All results below come from a machine-learned surrogate that estimates what the named method would give; none is a calculation or measurement. Some random noise has been added.

Within surrogate HSE06, the pairing energy (isolated neutral defects minus neutral pair, positive if bound) for the first-neighbour pair formed by interstitial Na and Te on the O sublattice in bixbyite Sc2O3 comes to about 0.3 eV.
[surrogate r2SCAN] The segregation energy (final minus initial energy as the dopant leaves the semiconductor interior for the best interface site) for an interstitial Co atom at the Si(110) face beneath a layer of Ni3Ge (remark: an idealized interface) is -2.1 eV.
What does surrogate HSE06 give for the neutral binding energy (referenced to the two isolated neutral defects, positive if pairing is favoured) of a single Li atom replacing Ge and the Pd_Ge substitutional defect side by side in germanium? 1.0 eV.
The predicted pair dissociation energy (energy needed to split the neutral pair into isolated neutral defects) for AlAs containing one H atom in place of a host As atom and Ti substituting for Al as nearest neighbours, using surrogate HSE06, is 2.02 eV.
Evaluating the binding energy (cost of moving the two defects far apart, all species neutral) for SiGe containing the Ta-on-Si substitution and the F_Si substitutional defect as nearest neighbours with surrogate HSE06 gives 1.8 eV.
Modelling a defect pair in silicon with Pt on a host lattice site next to Nb at a site normally held by Si with surrogate HSE06, one finds that the binding energy (cost of moving the two defects far apart, all species neutral) is 2.15 eV.
For the incremental binding energy (separate cluster and interstitial minus the combined complex, all neutral) for a monovacancy with one Te substituted in its first shell in germanium after capturing the Ag_i defect, the surrogate HSE06 value is about 3.1 eV.
For an interstitial W atom paired with one Sb atom in place of a host P atom at nearest-neighbour distance in zinc-blende GaP, the surrogate HSE06 pair binding energy (energy of the isolated neutral defects minus that of the neutral pair) is -0.1 eV.
Q: What is the surrogate HSE06 pairing energy (isolated neutral defects minus neutral pair, positive if bound) for the Cl_O substitutional defect in the first coordination shell of the H_i defect in TiO2 (P42/mnm)? A: about 0.0 eV.
Property: neutral complex binding energy; system: a single Zr interstitial adjacent to the S-on-O substitution in ZrO2; surrogate HSE06 value: about 0.4 eV.
With the surrogate HSE06 functional, the incremental interstitial binding energy for the complex formed when a single Hf interstitial joins the vacancy-centred C2V cluster in germanium (remark: all defects neutral) works out to 5.9 eV.
For H at an interstitial site in the first coordination shell of one F atom in an interstitial position in SiGe, ordered as zinc blende (the real alloy is random), the binding energy (energy released when two neutral defects form a neutral pair) at the surrogate HSE06 level of theory is about 1.45 eV.
Result for an interstitial Li atom adjacent to an interstitial H atom in germanium, surrogate HSE06 level, pairing energy (isolated neutral defects minus neutral pair, positive if bound): 1.0 eV.
In surrogate r2SCAN+rVV10, the work of separation associated with the Ag(001)/ruthenium diboride-type RuB2(110) stack with Cl at a dose of 9.9e14 cm^-2 between the layers (remark: this method has passed no lab check, and failed one on pairs that react) is 1.0 J/m².
Here the incremental interstitial binding energy for the Ta_i defect added to a vacant site bordered by four Si in substitutional positions in Ge (remark: all defects neutral) is given by surrogate HSE06 as 3.9 eV.
With surrogate r2SCAN, the interfacial work of separation for K(110) in contact with C-ended ζ-Fe2N-type W2C(110) across an interface containing B at a dose of 1.0e15 cm^-2 (remark: not checked against measurements) is 1.2 J/m2.
